{"formula": "Ba2Cs2Te3", "sg": "I4/mmm, tetragonal", "xc": "ML-r2SCANh", "predicted least direct gap [eV]": 2.63}
{"formula": "Cu8HfGe3O12", "sg": "P312, trigonal", "xc": "ML-r2SCAN+U+rVV10", "predicted least direct gap [eV]": 1.34}
{"formula": "Tl2U3Rb4Si2S4O6", "sg": "P-1, triclinic", "xc": "ML-HSE", "predicted least direct gap [eV]": 1.63}
{"formula": "Al3FeSr2O8", "sg": "P2_1, monoclinic", "xc": "ML-HSE", "predicted least direct gap [eV]": 4.80}
{"formula": "BaLi2Si", "sg": "Fm-3m, cubic", "xc": "ML-HSE", "predicted least direct gap [eV]": 0.45}
{"formula": "Hf2Rb3CsTe6", "sg": "P6_3/m, hexagonal", "xc": "ML-HSE", "predicted least direct gap [eV]": 1.80}
{"formula": "SnAgScTeS2", "sg": "Cmcm, orthorhombic", "xc": "ML-r2SCAN+rVV10", "predicted least direct gap [eV]": 1.03}
{"formula": "CaNa2H4", "sg": "I4_1/acd, tetragonal", "xc": "ML-HSE", "predicted least direct gap [eV]": 4.68}